# ML estimates for known or invented materials (not simulated directly)

[ML-r2SCAN meta-GGA] In₂HgSe₂S₂ [Imma]: electronic permittivity by r2SCAN = 8.8
[ML-r2SCAN meta-GGA] Ni₃Co on a-HfO₂ (remark: a learned potential made the glass): unrelaxed work of separation = 2.01 J/m²
[ML-r²SCAN+rVV10] amorphous 68Nb₂O₅-32Ta₂O₅ (mol%) (remark: a learned potential made the glass): density = 5.12 g/cm³
[ML-r2SCAN meta-GGA] SnAg₄Rb₂S₄ [C2/m]: electron effective mass = 0.52 electron masses
[ML-HSE06 hybrid DFT] GeS [Pnma], Ga_Ge center (remark: further charges may be stable): transition level above valence band (+1/0) = 0.41 eV
[ML-r²SCAN+rVV10] Bi₁₀Cd₃Ac₃Ba₂ [P-3m1]: formation energy = -0.71 eV per atom
[ML-r2SCAN meta-GGA] CaLa₂MgTe₈IrPd₉ [P4/mmm]: plasma frequency = 2.76 eV
[ML-GW (G₀W₀@r²SCAN)] AgCu₃P₈ [Pc]: predicted band gap = 1.22 eV